Neural-network predictions for real and hypothetical materials.

With ML-HSE06 + SOC, we obtain for the In₀.₃₁₂₅Al₀.₆₈₇₅As₀.₆₂₅P₀.₃₇₅/Ge₀.₂₅Si₀.₇₅ heterojunction (substrate: Ge(110)) (remark: this method failed a lab check) a conduction band discontinuity ΔEc (positive if higher in Si₀.₇₅Ge₀.₂₅) of -0.32 eV. Calculations on the ZnO/Ga₀.₆₂₅Al₀.₃₇₅N heterojunction (substrate: ZnO(10−10)) with ML-HSE06 + SOC (remark: this method failed a lab check) yield a conduction band discontinuity ΔEc (positive if higher in Al₀.₃₇₅Ga₀.₆₂₅N) of 0.67 eV. With ML-HSE06 + SOC, we obtain for the GaAs/Si heterojunction (substrate: GaAs(001)) (remark: this method failed a lab check) a conduction band discontinuity ΔEc (positive if higher in Si) of -0.62 eV. With ML-HSE06 + SOC, we obtain for GaAs/GaAs0.9375P0.0625 on InP(110) (remark: this method failed a lab check) a conduction band discontinuity ΔEc (positive if higher in GaAs₀.₉₃₇₅P₀.₀₆₂₅) of 0.00 eV. Calculations on the Ga₀.₅In₀.₅As/In₀.₃₁₂₅Al₀.₆₈₇₅As₀.₁₈₇₅P₀.₈₁₂₅ heterojunction (substrate: Ge(110)) with ML-HSE06 + SOC (remark: this method failed a lab check) yield a conduction band discontinuity ΔEc (positive if higher in In₀.₃₁₂₅Al₀.₆₈₇₅As₀.₁₈₇₅P₀.₈₁₂₅) of 0.37 eV. Calculations on the Ga₀.₁₂₅In₀.₈₇₅As/In₀.₂₅Al₀.₇₅As₀.₁₈₇₅Sb₀.₈₁₂₅ heterojunction (substrate: InAs(001)) with ML-HSE06 + SOC (remark: this method failed a lab check) yield a conduction band discontinuity ΔEc (positive if higher in In₀.₂₅Al₀.₇₅As₀.₁₈₇₅Sb₀.₈₁₂₅) of 1.38 eV. With ML-HSE06 + SOC, we obtain for the Ga₀.₅₆₂₅Al₀.₄₃₇₅Sb/In₀.₅₆₂₅Al₀.₀₆₂₅Ga₀.₃₇₅As₀.₅Sb₀.₅ heterojunction (substrate: GaSb(001)) (remark: this method failed a lab check) a conduction band discontinuity ΔEc (positive if higher in In₀.₅₆₂₅Al₀.₀₆₂₅Ga₀.₃₇₅As₀.₅Sb₀.₅) of -0.86 eV. With ML-HSE06 + SOC, we obtain for the In₀.₈₁₂₅Al₀.₁₈₇₅As₀.₅P₀.₅/Mg₀.₃₁₂₅Hg₀.₆₈₇₅Se heterojunction (substrate: In₀.₂₆₉Ga₀.₇₃₁As(110)) (remark: this method failed a lab check) a conduction band discontinuity ΔEc (positive if higher in Hg₀.₆₈₇₅Mg₀.₃₁₂₅Se) of -0.79 eV.